Estimated by a model fitted to DFT

When HfTe2(0001) (P-3m1) grown on NaYS2(10-11) (R-3m) is calculated with estimated r2SCAN+rVV10 (remark: this method failed a lab check: work of separation), the work of separation is 0.26 J m⁻².
We ran estimated r2SCAN+rVV10 on Ir3Ge7(100) (Im-3m) grown on ErAs(100) (Fm-3m) and found that its work of separation is 1.47 J m⁻².
When SrGa2Te4(010) (Cccm) grown on MgF2(110) (P4_2/mnm) is calculated with estimated r2SCAN+rVV10, the work of separation is 0.37 J m⁻².
We ran estimated r2SCAN+rVV10 on W2C(010) (Pbcn) grown on Zr9S2(101) (I4_1/amd) and found that its work of separation is 4.83 J m⁻².